Read every value below as a machine-learned estimate of what the stated method would give, not as a calculation or measurement. Some random noise has been added.

Applied to substitutional zinc at the MoB (relaxed from COD 9008953)/SiGe (001) interface (remark: an idealized interface), estimated r²SCAN gives the bulk-to-interface segregation energy as about -1.4 eV.
The estimated HSE value of the pair binding energy (positive if bound) for neutral defects for As on O's site next to interstitial vanadium in alpha-quartz GeO2 (P3121) is 3.23 eV.
At the estimated HSE level, the pairing energy for neutral defects (isolated defects minus complex) for a vacancy of Si next to Ca on Si's site in zinc-blende SiGe (F-43m, an ordered alloy) is 3.25 eV.
For a single manganese interstitial sitting between the WNi4 film and the Si (111) surface (remark: an idealized interface), the energy of segregation (dopant at the optimal interface site minus dopant in the semiconductor) at the estimated r²SCAN level of theory is about -1.4 eV.
The predicted work of separation (relaxed separated slabs minus the joined interface, per unit area, with the impurity on its preferred side) for a layer of V (110) on a substrate of paratellurite-type TeO2 (101) with 12.8 manganese atoms per square nanometre sandwiched between them (remark: not checked against measurements), using estimated r²SCAN, is 3.4 J m⁻².
The E_bind (positive if bound) for neutral defects for interstitial Co next to interstitial Na in rhombohedral LaAlO3 (R-3c), according to estimated HSE, is 0.90 eV.
For Pd2Ga (relaxed from COD 8102983) on Si (110) with manganese at an interstitial site at the interface (remark: an idealized interface), the dopant segregation energy (best interface site relative to the semiconductor interior, negative if the interface is preferred) at the estimated r²SCAN level of theory is -1.85 eV.
For interstitial sodium sitting between the TiPt3 film and the Si (111) surface (remark: an idealized interface), the estimated r²SCAN best-site segregation energy (interface minus semiconductor interior) is about -2.1 eV.
Q: What is the estimated HSE E_bind (neutral defects, energy released on pairing) for a pair made of a Co interstitial and a vanadium dopant on a Si site in zinc-blende Si0.5Ge0.5 (F-43m, chemically ordered alloy)? A: 1.36 eV.
Based on estimated r²SCAN, the relaxed work of separation (impurity left on the energetically preferred surface) for Os (0001) deposited over sulfur at 8.4 atoms per nm² on GeO2 (110) (rutile type) (remark: not checked against measurements) is estimated at about 0.1 J m⁻².
According to estimated HSE, the binding energy (positive if they attract) (between neutral defects) for a defect pair of a lithium substitutional and an interstitial titanium atom in Si-I equals 2.4 eV.
